| Formula | Symmetry | Theory | Remark | Result |
|---|---|---|---|---|
| AlGa7Sn2O14 | P-1 | ML-HSE06 hybrid DFT | - | electronic dielectric constant 3.63 |
| β-(AlxIn1−x)2O3 (x = 0.75)–β-Al0.5In0.25Ga1.25O3 heterointerface, strained to β-Al0.75In0.25GaO3 (001) | - | an ML model of a dielectric-dependent hybrid + SOC | this method failed a lab check | barrier height for electrons going from β-Al1.5In0.5O3 to β-Al0.5In0.25Ga1.25O3 -0.59 eV |
| TiPt3/CdZnTe2(001) Schottky contact | - | ML-r2SCAN meta-GGA | - | γ_int 0.97 J m-2 |
| amorphous Nb39La31Al30 oxide | - | ML-r2SCAN+rVV10 | a learned potential made the glass | modulus of elasticity 89 GPa |
| SrCaCu | Immm, No. 71 | ML-r2SCAN meta-GGA | - | ω_p 3.57 eV |
| (010)-oriented Zr4H surface | Cmce, No. 64 | ML-RPBE | - | H adsorption energy (RPBE) -0.84 eV |
| YbVCd3SbP2 | P2 | ML-r2SCAN meta-GGA | without LO-TO splitting | highest-frequency Γ mode without LO–TO splitting 353 1/cm |
| V3In2Si7N9O11 | Cmcm, No. 63 | ML-HSE06 hybrid DFT | - | predicted E_g 2.43 eV |
| amorphous Hf64Nb24Ni12 oxide | - | ML-r2SCAN+rVV10 | a learned potential made the glass | formation energy per atom (E_form) -3.35 eV/atom |
| GeSiAs glass (atomic ratio Ge:Si:As = 51:26:23) | - | ML-r2SCAN meta-GGA | a learned potential made the glass | zero-frequency dielectric constant 18.8 |
| Ba3Cu2Al2As4 | P-3m1, No. 164 | ML-r2SCAN+rVV10 | - | bulk modulus B 57 GPa |
| Pm-3m NiAl(110) on P63/mmc BN(0001), fit 2 | - | ML-r2SCAN+rVV10 with HSE06 band edges | this method failed a lab check | φ_Bn 3.30 eV |